Learned estimates of DFT results for known or invented materials (not first-principles results):

compound  space group  method  estimated E$_{gap}$ [eV]
vanadium molybdenum telluride V$_7$MoTe$_{16}$  Pm  ML-HSE06  0.00
Ca-Ag-In compound Ca$_2$AgIn  Pmma  ML-HSE06  0.00
yttrium manganese gallium oxide Y$_3$MnGa$_5$O$_{14}$  Ama2  ML-HSE06  3.82
tin titanium oxide SnTiO$_4$  C2/c  ML-G0W0 with spin-orbit coupling  4.59
cesium thallium calcium chloride Cs$_2$TlCa$_2$Cl$_7$  I4/mmm  ML-DD-r2SCANH with spin-orbit coupling  7.36
nickel manganese telluride Ni$_3$MnTe$_8$  C2/m  ML-HSE06  0.00
SnNa$_4$P$_6$O$_{18}$  P1  ML-HSE06  5.61
ordered Zr$_{4.5}$Ti$_{0.5}$Zn$_6$PtO$_{18}$  Pc  ML-HSE06  3.84